compound, space group, method, result
rhombohedral Ga12Pt6Sr, R-3m, ML-DFT-r2SCAN, electrical resistivity times electron mean free path (ρ·λ) for transport along the best axis 51 ×10⁻¹⁶ Ω m²
trigonal InSe3Ti, P-31m, ML-r2SCAN+rVV10 shifted to the HSE06 gap, absorption threshold for vertical transitions at α = 10 μm⁻¹ 1.4 eV